# Values estimated by a neural network for possibly hypothetical materials (not simulated directly)

We ran an ML model of the study of a defect (r2SCAN, against HSE06's band edges) on Cd_In in ZnIn2SnSb4 (space group I-42m, #121) (remark: further charges may be stable) and found that its mid-gap defect formation energy in the most favourable chemical-potential limit is 0.21 eV.

We ran ML-r2SCAN+rVV10 with HSE06 band edges on a RuTe2 (110)/WSe2 (0001) junction and found that its ΔEv (RuTe2 relative to WSe2) is -0.34 eV.